# Properties predicted by machine learning for known or invented materials (not first-principles results)

[ML-r2SCAN meta-GGA] Pr5TaTi5Tl3 (#216) (remark: 4f levels left out): estimated band gap = 0.0 eV
[ML-HSE06 + SOC] InAs1−xPx (x = 0.625)/GaAs1−xSbx (x = 0.6875) interface, pseudomorphic on GaSb(001) (remark: this method failed a lab check): hole barrier from the first layer into the second = -0.6 eV
[ML-r2SCAN with HSE06 band edges] Ba2Y(CO3)2F3 (Pbcn), Cl on O's site, in the growth that favours it most (remark: further charges may be stable): formation energy with Fermi level in mid gap = 3.1 eV
[ML-r2SCAN meta-GGA] AgTiNbO5 (#11) (remark: without LO-TO splitting): top optical phonon = 916 cm⁻¹
[ML-r2SCAN meta-GGA] Au impurity in Cu at T = 400 K: free energy of segregation to grain boundaries = -0.3 eV
[ML-r2SCAN meta-GGA] TiCu5 (P6/mmm), (21-31) surface: surface energy = 1.8 J/m²
[ML-r2SCAN meta-GGA] GdNi2B2C (#139): estimated band gap = 0.0 eV
[ML-r2SCAN with HSE06 band edges] Sr2P2S6 (#14), Cl dopant on a S site (ClS) (remark: further charges may be stable): transition level above valence band (0/-1) = 2.2 eV
[ML-RPBE] (0 0 1) Fe3Sb surface (#59): adsorption energy of S by RPBE = -1.3 eV
[ML-r2SCAN on a learned potential's paths] ZnCu (#221), Cu diffusing interstitially, path: the easiest: migration barrier = 0.1 eV
[ML-r2SCAN meta-GGA] Ge(001)/Nb3Ga interface: interface energy = 0.5 J/m²
[ML-r2SCAN meta-GGA] (10-14) YBO3 surface (#167): adsorption energy of H by r2SCAN = 1.5 eV
[ML-HSE06 + SOC] InP/Al0.75Ga0.25P0.3125Sb0.6875 interface, pseudomorphic on GaSb(001) (remark: this method failed a lab check): electron barrier from the first layer into the second = 0.6 eV
[ML-r2SCAN meta-GGA] TiTaGeC (#187): shear modulus = 98 GPa
[ML-r2SCAN meta-GGA] KGaSi2O6 (#15): static permittivity = 8
[ML-r2SCAN+U] CaAcCrO4 (#107): energy of formation = -3.2 eV per atom